Surrogate-model predictions

Within ML-predicted r2SCAN+rVV10, Ti3O(10-10) (P-31c) grown on MoTe2(0001) (P6_3/mmc) (remark: this method failed a lab check: work of separation) is found to have an ideal work of separation of 1.27 J m-2.
MoO2(001) (P4_2/mnm) grown on SrS(100) (Fm-3m) was studied in ML-predicted r2SCAN+rVV10 (remark: this method failed a lab check: work of separation), where its ideal work of separation equals 0.88 J m-2.
Within ML-predicted r2SCAN+rVV10, Fm-3m Ag(111) on P4/nmm NaMgAs(101) (remark: this method failed a lab check: work of separation) is found to have an ideal work of separation of 0.87 J m-2.
Within ML-predicted r2SCAN+rVV10, BaMoO3(100) (Pm-3m) grown on NdSe2(100) (P2_1/c) (remark: this method failed a lab check: work of separation) is found to have an ideal work of separation of 1.61 J m-2.
Au(111) (Fm-3m) grown on Li2S(110) (Fm-3m) was studied in ML-predicted r2SCAN+rVV10 (remark: this method failed a lab check: work of separation), where its ideal work of separation equals 0.78 J m-2.
Within ML-predicted r2SCAN+rVV10, P4/nmm AgLaOS(001) on Pnma BiCuS2(001) is found to have an ideal work of separation of 0.85 J m-2.
Within ML-predicted r2SCAN+rVV10, Tc(0001) (P6_3/mmc) grown on BaMoO3(100) (Pm-3m) is found to have an ideal work of separation of 2.83 J m-2.
Within ML-predicted r2SCAN+rVV10, Pd20Te7(11-20) (R-3) grown on Bi2Te3(0001) (R-3m) (remark: this method failed a lab check: work of separation) is found to have an ideal work of separation of 0.82 J m-2.